Output of a DFT surrogate for possibly hypothetical materials.

AsBaBiIn₂ (No. 11) by ML-r2SCAN+rVV10 -> absorptive part of the interband relative permittivity at 2 eV 15.8
CuMoS₂ (No. 11) by ML-r2SCAN+rVV10 -> reflectance (λ = 633 nm) 37.5 %
Ag₁₄Ca₇O₃₆Sn₅Ti₇ (No. 82) by ML-DFT (r2SCAN) -> real part of the refractive index 2.39
osmium(III) chloride (No. 193) by ML-DFT (r2SCAN) -> ν 0.275
Si₃₁La₂.₈Sr₁O₆₁.₃N₃.₉ glass by ML-r2SCAN+rVV10 (remark: a learned potential made the glass) -> mean nearest-neighbour bond distance 1.776 angstrom
Bi₄O₃S₃ (No. 26) by ML-r2SCAN+rVV10 -> cv at 298 K 0.226 J g⁻¹ K⁻¹
CLu₂SnW (No. 123) by ML-DFT (r2SCAN) -> mean interband ε″ (800–2500 nm) 31.3
O₄PdSr₂ (No. 139) by ML-DFT (r2SCAN) -> estimated band-gap energy (incl. SOC) 0.00 eV
GeInSn₁₄ (No. 38) by ML-DFT (r2SCAN) -> ħω_p (max) 4.76 eV
SrNi4Te (Cmmm) by ML-DFT (r2SCAN) -> Debye temperature 309 K
AgNO₄Rb₂ (No. 115) by ML-DFT (r2SCAN) -> magnetic moment 0.000 μB per atom
SrF₂ (110) (Fm-3m)/GeSe (100) (Pnma) heterojunction by ML-r2SCAN+rVV10 with HSE06 band edges -> CBO (SrF₂ relative to GeSe) 3.55 eV
RbBaSnNbO6 (F-43m) by ML-DFT (r2SCAN) -> valence band DOS mass 7.0 mₑ
Li2MnSnTe4 (I-42m) by ML-r2SCAN+rVV10 -> Debye temperature θD from the average phonon frequency 292 K
GeHf₂O₉Y₂ (No. 12) by ML-r2SCAN shifted to the HSE06 gap -> V-number 49.5
K₂Mo₃O₁₂Se (0001) surface (No. 173), from the bulk band edges by ML-hybrid DFT (HSE06) -> E_vac − E_CBM 3.22 eV